Task: estimate the ML-DFT-r2SCAN result for NiMnSe4 in #12.
Answer: optical reflectivity R at 450 nm 50.1 %